{"formula": "K2LiLuSb2", "sg": "P-1", "xc": "ML-r2SCAN+rVV10", "effective mass of a hole (m*_h) [mₑ]": 0.89}
{"formula": "NbSn2/SiGe(100) Schottky contact", "xc": "ML-r2SCAN with HSE06 band edges", "remark": "this method failed a lab check", "barrier height Φ_Bn [eV]": 0.70}
{"formula": "Sr4Dy2NiAl2O11", "sg": "C2/m", "xc": "ML-r2SCAN, quasi-harmonic to first order", "r²SCAN orientation-averaged coefficient of linear thermal expansion at 300 K [ppm/K]": 10.5}
{"formula": "CsY5Te14", "sg": "C2/c", "xc": "ML-r2SCAN+rVV10", "predicted VBM–CBM gap [eV]": 0.46}
{"formula": "Mg5Pd6Bi", "sg": "Immm", "xc": "ML-r2SCAN meta-GGA", "predicted VBM–CBM gap [eV]": 0.00}
{"formula": "Co4IrZn8", "sg": "P4/mmm", "case": "(111)-oriented surface", "xc": "ML-r2SCAN meta-GGA", "work function [eV]": 4.34}
{"formula": "Hg0.25Mg0.75S0.5625Te0.4375/In0.75Al0.125Ga0.125As heterostructure (substrate: InAs(110))", "xc": "ML-HSE06 + SOC", "remark": "this method failed a lab check", "valence-band offset (Hg0.25Mg0.75S0.5625Te0.4375 minus In0.75Al0.125Ga0.125As) [eV]": -0.75}
{"formula": "TiRu5Si4", "sg": "P4/mmm", "case": "(105)-oriented surface", "xc": "ML-RPBE", "DFT (RPBE) adsorption energy for H* [eV]": -0.52}
{"formula": "CaScPuO6", "sg": "P-31c", "xc": "ML-r2SCAN+U", "electron effective mass m* [mₑ]": 19.9}
{"formula": "In(101)/LiCl(001) (rock salt structure) interface", "xc": "ML-r2SCAN+rVV10 with HSE06 band edges", "barrier height Φ_Bn [eV]": 3.65}
{"formula": "TbMoO4Cl", "sg": "C2/m", "xc": "ML-r2SCAN+U", "electron effective mass m* [mₑ]": 1.54}
{"formula": "Co2Al4O9", "sg": "P-3", "case": "P on Al's site", "xc": "ML-r2SCAN with HSE06 band edges", "remark": "further charges may be stable", "trap level E_t − E_v (0/+1) [eV]": 3.40}
{"formula": "Tl4Ge5O12", "sg": "C2/c", "xc": "ML-r2SCAN meta-GGA", "predicted VBM–CBM gap [eV]": 3.25}
{"formula": "Fm-3m TbAs(100) on Fd-3m Si(100)", "xc": "ML-r2SCAN+rVV10 with HSE06 band edges", "remark": "this method failed a lab check; 4f levels left out", "barrier height Φ_Bn [eV]": 0.52}
{"formula": "Mn12N5", "sg": "P-31m", "case": "(2-1-12)-oriented surface", "xc": "ML-DFT (PBEsol)", "surface energy per unit area [J/m^2]": 2.25}
{"formula": "Sr2VN3", "sg": "Cc", "xc": "ML-r2SCAN meta-GGA", "predicted VBM–CBM gap [eV]": 1.94}
{"formula": "melt-quenched amorphous S-Se-As (39 at.% Se and 8 at.% As, balance S)", "xc": "ML-r2SCAN with HSE06's shift", "remark": "a learned potential made the glass; this method failed a lab check", "predicted Tauc band gap [eV]": 1.87}
{"formula": "Zr2Zn2GaBi3", "sg": "P42/mmc", "xc": "ML-r2SCAN meta-GGA", "bulk elastic modulus [GPa]": 78}
{"formula": "Zr3AuZn2", "sg": "P4/mmm", "xc": "ML-r2SCAN meta-GGA", "bulk elastic modulus [GPa]": 122}
{"formula": "Sm2NBr3", "sg": "Pbcn", "xc": "ML-r2SCAN+rVV10", "bulk elastic modulus [GPa]": 43.8}
{"formula": "amorphous Sn67Te33 oxide", "xc": "ML-r2SCAN+rVV10", "remark": "a learned potential made the glass", "energy of formation [eV atom⁻¹]": -1.56}
{"formula": "ReFe3B4", "sg": "Pm", "case": "neutral Re vacancy, under rhenium-rich conditions", "xc": "ML-r2SCAN meta-GGA", "ΔE_f [eV]": 1.41}
{"formula": "EuY3(BO3)4", "sg": "C2", "xc": "ML-r2SCAN meta-GGA", "enthalpy of formation [eV atom⁻¹]": -3.28}
{"formula": "Y2Ti2InN4", "sg": "P1", "xc": "ML-r2SCAN meta-GGA", "bulk elastic modulus [GPa]": 133}